Surrogate-model predictions

## 3C-SiC (F$\bar{4}$3m, No. 216), complex of a B atom occupying a C lattice site and an As atom occupying a Si lattice site
surrogate hybrid DFT (HSE06) results
E$_{bind}$ for neutral defects (positive = bound): 2.79 eV